Approximate values from a learned model for possibly hypothetical materials (not calculations).

With ML-r²SCAN+rVV10, we obtain for Pd(111) on GaN(11−20) (remark: this method failed a lab check) a work of separation W_sep of 2.25 J m⁻².
With ML-r²SCAN+rVV10, we obtain for a-Ti0.16Si0.26Te0.35S0.23 (remark: a learned potential made the glass) a Young modulus of 24.4 GPa.